## monoclinic Co4PbZn2Ge3O14 (P21, no. 4)
ML-r2SCAN results
shear modulus: 39.9 GPa

## rhombohedral Mn9As2Se6 (R-3m, no. 166)
ML-HSE06 results
estimated band gap: 1.23 eV

## amorphous Hf0.7Ga0.3O1.85 on SiGe
ML-r²SCAN with hybrid band edges results
remark: a learned potential made the glass; this method failed a lab check
electron barrier: 1.65 eV

## cubic RhBi4 (Ia-3d, no. 230)
ML-PBEsol + SOC results
phonon-limited resistivity at 300 K: 76 μΩ cm

## a-La0.5Si0.34Y0.16O1.67
an ML model of a learned potential results
density: 5.02 g/cm³

## hexagonal GaMo3Te3 (P63/m, no. 176), (21-30) surface
ML-r2SCAN results
work function: 4.26 eV

## interface of In0.3125Ga0.6875As with In0.3125Al0.6875P (substrate: GaAs0.875P0.125(110))
ML-HSE06 + SOC results
remark: this method failed a lab check
electron barrier from the first layer into the second: 0.24 eV

## Mg4Ti15V6C25 (P63/mmc), (10-12) surface
ML-r2SCAN results
work function: 3.94 eV

## Si(111) covered by Mo2C
ML-r²SCAN with HSE06 band edges results
remark: this method failed a lab check
electron barrier: 0.47 eV

## tetragonal Mn3Au (I4/mmm, no. 139), (103) surface
ML-r2SCAN results
work function: 4.11 eV

## Fm-3m Au(100) on Pnnm OsP2(101)
ML-r²SCAN+rVV10 with HSE06 band edges results
remark: this method failed a lab check
electron barrier: 0.77 eV

## Na5PuCr2Cl4F8 (C2/m)
ML-r²SCAN+U+rVV10 results
electron effective mass: 16.9 electron masses

## triclinic C11H10BrN3O (P-1, no. 2)
ML-r²SCAN+rVV10 results
hole mass: 7.8 m_e

## orthorhombic CuNbO4 (Pbcm, no. 57), neutral Nb vacancy, Nb-rich conditions
ML-r2SCAN results
formation energy: 13.41 eV

## trigonal ordered Ga0.5Al0.5 (P-3m1, no. 164)
ML-r2SCAN results
phonon-limited resistivity at 300 K: 5.3 μΩ cm

## strontium in rhodium at 600 K
ML-r2SCAN results
free energy of segregation to grain boundaries: -1.84 eV

## rhombohedral Ba3(BO3)2 (R-3c, no. 167), B diffusion via vacancies, ion charge: 2, path: the easiest
ML-r²SCAN on a learned potential's paths results
migration barrier: 1.38 eV

## orthorhombic BeSiN2 (Pna21, no. 33), Li substitutional on Be
ML-HSE06 results
remark: further charges may be stable
transition level above valence band (0/-1): 0.70 eV

## rhombohedral Ca6ZnAu (R-3, no. 148)
ML-r2SCAN results
shear modulus: 11.2 GPa

## triclinic KScMo2O8 (P-1, no. 2), (001) surface, from the bulk band edges
ML-r2SCAN results
ionization energy: 6.42 eV

## In6MoO12 (R-3), at 300 K
ML-r2SCAN results
isotopically pure lattice thermal conductivity: 2.32 W/(m K)

## Cu(111)–BaWO4(101) interface
ML-r²SCAN+rVV10 results
remark: this method failed a lab check
work of separation: 0.48 J/m²

## interface of β-Al0.5In0.25Ga1.25O3 with β-Al1.25In0.5Ga0.25O3 (substrate: β-Al0.25Ga1.75O3(010))
an ML model of a dielectric-dependent hybrid + SOC results
remark: this method failed a lab check
electron barrier from the first layer into the second: 0.16 eV

## P213 PtAl(111) on R-3m Ba3V2O8(0001)
ML-r²SCAN+rVV10 results
remark: this method failed a lab check
work of separation: 1.32 J/m²